According to ML-r²SCAN+rVV10, tetragonal Ag$_2$BeGeS$_4$ (I-4, tetragonal) has a mean lattice thermal conductivity with one isotope of each element at 300 K by the Boltzmann equation in r2SCAN of 0.99 W/(m K). At the ML-DFT (r2SCAN) level, amorphous Te31Ta31Nb20Bi18 oxide (remark: a learned potential made the glass) shows a static dielectric constant of 23.1. According to ML-DFT (r2SCAN), trigonal Mn$_3$NbGa$_2$Mo$_6$ (P-3m1, trigonal) has a plasma frequency of 2.87 eV. According to ML-DFT (r2SCAN), ScCo on AlN(10-10) has an interface energy of 1.67 J/m². At the ML-DFT (r2SCAN) level, Na3UO3F3 (R3) shows an electronic permittivity of 2.56. According to ML-DFT (r2SCAN), the (001) surface plane of monoclinic Sc$_2$Mn$_3$Si$_4$ (P2$_1$/c, monoclinic) has a surface energy of 1.84 J/m². At the ML-r²SCAN+rVV10 level, hexagonal Al$_5$P$_3$Te$_3$ (P-6m2, hexagonal) shows a mean lattice thermal conductivity with one isotope of each element at 300 K by the Boltzmann equation in r2SCAN of 12.6 W/(m K). According to ML-DFT (r2SCAN), the (111) surface of Ce6In2N (Fm-3m) has a surface energy of 0.91 J/m². At the ML-DFT (r2SCAN) level, the amorphous Al$_2$O$_3$–crystalline CdTi interface, with 4.5 interfacial O atoms per nm² (remark: a learned potential made the glass) shows a unrelaxed work of separation of 2.58 J/m². According to ML-r²SCAN+U, tetragonal SnF$_4$ (I4$_1$/a, tetragonal) has a formation energy of -2.65 eV per atom. At the ML-DFT (r2SCAN) level, O-doped Ni at 400 K shows a free energy of segregation to grain boundaries of -1.33 eV. According to ML-r²SCAN+rVV10, non-crystalline Si–B–O–N (33.7 at.% Si, 6.9 at.% B, 22.6 at.% O and 36.8 at.% N) (remark: a learned potential made the glass) has a density of 2.69 g/cm³. According to ML-DFT (r2SCAN), ErH2 on GaN(000-1) has an interface energy of 0.59 J/m². At the ML-r²SCAN+rVV10 level, PrHfSb (P4/nmm) (remark: 4f levels left out) shows a predicted band gap of 0.00 eV. According to ML-r²SCAN+rVV10, non-crystalline Ti$_{25.5}$Mg$_{7.7}$La$_{3.3}$O$_{63.6}$ (remark: a learned potential made the glass) has a Young's modulus of 119 GPa. According to ML-r²SCAN with HSE06 band edges, a Zr$_\text{La}$ center in orthorhombic La$_2$WO$_6$ (Pmn2$_1$, orthorhombic) (remark: further charges may be stable) has a transition level above valence band (+1/0) of 3.51 eV. At the ML-r²SCAN+rVV10 level, trigonal CaMg$_2$Cl$_6$ (P-31m, trigonal) shows a mean electron effective mass of 0.62 electron masses. According to ML-r²SCAN+rVV10, non-crystalline Hf$_{12.1}$La$_{9.4}$W$_{6.7}$Y$_{5.4}$O$_{66.4}$ (remark: a learned potential made the glass) has a Young's modulus of 91 GPa. At the ML-r²SCAN+rVV10 level, a Ni$_3$Se$_2$(10-11)/TiB$_2$(10-11) junction, coincidence cell 2 (remark: this method failed a lab check) shows a work of separation of 2.05 J/m². According to ML-hybrid DFT (HSE06), triclinic Bi$_2$MgTiO$_6$ (P1, triclinic) has an electronic permittivity of 5.05. According to ML-DFT (r2SCAN), LaO4SiTeY (Pbcm, no. 57) has a bulk modulus of 107 GPa. According to ML-r²SCAN+U, with HSE06's ε∞, triclinic Rb$_2$CuCr$_4$O$_{14}$·2H$_2$O (P-1, triclinic) has a static dielectric constant of 5.99. According to ML-DFT (r2SCAN), non-crystalline InGeSe (atomic ratio In:Ge:Se = 9:8:83) (remark: a learned potential made the glass) has a static dielectric constant of 11.0. According to ML-DFT (r2SCAN), rhombohedral Ti$_5$ON$_3$ (R3m, rhombohedral) has a resistivity at 300 K of 78 μΩ cm.